{"formula": "amorphous Co75Zr21Hf4", "xc": "ML-DFT (r2SCAN)", "remark": "a learned potential made the glass; the modulus is about 15% above a fully relaxed glass's", "Young modulus [GPa]": 130}